* BrMn in C2/m, monoclinic: ML-r²SCAN+rVV10 (remark: without LO-TO splitting) highest Γ-point phonon frequency 231 cm-1
* Ba₇Nb₅O₂₄Sc₃ in I4/m, tetragonal: ML-r2SCAN (remark: without LO-TO splitting) highest Γ-point phonon frequency 835 cm-1
* Hf6SiGeO8F8 in P1: ML-HSE06 (remark: without LO-TO splitting) highest Γ-point phonon frequency 853 cm-1
* O₁₅PbSi₆Te₂ in R3, rhombohedral: ML-r2SCAN (remark: without LO-TO splitting) highest Γ-point phonon frequency 1147 cm-1
* ordered CrGaSe₁.₅S₁.₅ in P4₁22, tetragonal: ML-r²SCAN+rVV10 (remark: without LO-TO splitting) highest Γ-point phonon frequency 371 cm-1
* N₂O₃Sn₃ in Cmcm, orthorhombic: ML-r²SCANh (remark: without LO-TO splitting) highest Γ-point phonon frequency 811 cm-1
* BEuF₉MgNa in P321, trigonal: ML-r2SCAN (remark: without LO-TO splitting) highest Γ-point phonon frequency 946 cm-1
* Mo₂O₁₁P₂ in Pnma, orthorhombic: ML-r2SCAN (remark: without LO-TO splitting) highest Γ-point phonon frequency 1246 cm-1
* CuIrO₆Te in P4̄3m, cubic: ML-r2SCAN (remark: without LO-TO splitting) highest Γ-point phonon frequency 691 cm-1
* AgGeLiSnTe₃ in Cm, monoclinic: ML-r²SCANh (remark: without LO-TO splitting) highest Γ-point phonon frequency 279 cm-1
* BaV(AsS4)2 in C2/m: ML-r²SCAN+U (remark: without LO-TO splitting) highest Γ-point phonon frequency 462 cm-1
* AlLaO₅Ti in Pbam, orthorhombic: ML-r2SCAN (remark: without LO-TO splitting) highest Γ-point phonon frequency 861 cm-1
* O₅Sc₂Sn in Cmc2₁, orthorhombic: ML-r²SCANh (remark: without LO-TO splitting) highest Γ-point phonon frequency 737 cm-1
* Cl₂Mo₉O₂₆ in P4̄m2, tetragonal: ML-r²SCAN+rVV10 (remark: without LO-TO splitting) highest Γ-point phonon frequency 1055 cm-1
* ordered Na₁.₅Li₁.₅As in P2₁/m, monoclinic: ML-r2SCAN (remark: without LO-TO splitting) highest Γ-point phonon frequency 422 cm-1
* LaYSe3 in Pnma: ML-r²SCAN+rVV10 (remark: without LO-TO splitting) highest Γ-point phonon frequency 227 cm-1